Estimated by a model fitted to DFT

1. tetragonal ZrSiS(001) covered by cubic PaN(100): ML-predicted r2SCAN+rVV10 work of interfacial separation 2.3 J m⁻²
2. I4/mmm Ba2ZnN2(001) on P63/mmc YSF(10-10): ML-predicted r2SCAN+rVV10 work of interfacial separation 0.8 J m⁻²